Compound; Symmetry; System; Functional; Remark; Result
1L Sb2Te3 in contact with Cd(0001); -; -; ML-r2SCAN+rVV10; -; unrelaxed interfacial cleavage energy 0.49 J/m2
europium magnesium gold oxide (Eu2MgAu2O7); #113; -; ML-r2SCAN; -; formation energy -1.93 eV per atom
Ra-Co-Zr-Pt compound RaCoZr2Pt4; #38; -; ML-r2SCAN; -; formation energy -0.79 eV per atom
zinc manganese gallium selenide (ZnMnGa4Se8); #81; at T = 300 K; ML-r2SCAN+rVV10; -; monoisotopic lattice thermal conductivity 7.0 W m⁻¹ K⁻¹
CuPd(110) on V-ended VB2(0001) (aluminium diboride structure); -; -; ML-r2SCAN+rVV10; this method failed a lab check; work of separation 4.78 J/m2
amorphous iron-antimony-selenium (20 at.% Fe, 14 at.% Sb and 66 at.% Se); -; -; ML-r2SCAN; a learned potential made the glass; static relative permittivity 17.7
lanthanum iron boride (La2Fe5B4); #69; -; ML-r2SCAN; -; plasma energy 2.18 eV
Fe-In compound Fe2In; #140; (001)-oriented surface; ML-RPBE; -; E_ad of H using RPBE -0.18 eV
potassium zinc selenide (K2Zn3Se4); #72; -; ML-HSE06; -; estimated band gap 3.09 eV
a-Sn-Ga-Nb-O (cation ratio Sn:Ga:Nb = 46:34:20); -; -; ML-r2SCAN+rVV10; a learned potential made the glass; Young modulus 117 GPa
Im-3m Cr(110) on Fm-3m KBr(110); -; -; ML-r2SCAN+rVV10 with HSE06 band edges; this method failed a lab check; n-type Schottky barrier 1.04 eV
amorphous La52As48 oxide; -; -; ML-r2SCAN with HSE06's shift; "a learned potential made the glass; this method failed a lab check"; estimated Tauc bandgap E_g 5.15 eV
strontium niobium nitride (Sr5NbN5); #57; -; ML-r2SCAN; -; modulus of rigidity (G) 37.7 GPa
rubidium iron platinum sulfide (Rb8Fe3Pt9S16); #7; at T = 300 K; ML-r2SCAN+rVV10; -; monoisotopic lattice thermal conductivity 0.56 W m⁻¹ K⁻¹
MgZrSc2V2; Pmmm; -; ML-PBEsol; -; modulus of rigidity (G) 30.7 GPa
Sr5SiO4Br6; #15; -; ML-r2SCAN+rVV10; -; estimated band gap 5.05 eV
BaSrLuBiO6; #7; -; ML-r2SCAN; -; static dielectric constant κ 19.9
junction between InxAl1−xAs (x = 0.1875) and ZnxMg1−xSe (x = 0.0625) grown on GaAs(110); -; -; ML-HSE06 + SOC; this method failed a lab check; valence band offset ΔE_v (positive if lower in the second layer) 1.49 eV
strontium calcium palladium arsenide (SrCaPd2As2); #164; -; ML-r2SCAN; -; modulus of rigidity (G) 30.3 GPa
Ca2Zr2Ni4SnGe5; I-4m2; -; ML-r2SCAN; -; bulk modulus K 107 GPa
Y2C(0001) (R-3m) on top of GaPO4(0001) (P3_121); -; -; ML-r2SCAN+rVV10; this method failed a lab check; work of separation 3.75 J/m2
LiLa10Gd2YSe2O16; #146; -; ML-r2SCAN; -; electronic contribution to the dielectric constant 6.45
ZrGe2Si; Cmcm; -; ML-r2SCAN; -; electrical resistivity at 300 K 25.1 micro-ohm cm
junction between Al0.75Ga0.25As0.375P0.4375Sb0.1875 and InxAl1−xAs (x = 0.125) grown on InAs(001); -; -; ML-HSE06 + SOC; this method failed a lab check; valence band offset ΔE_v (positive if lower in the second layer) 0.21 eV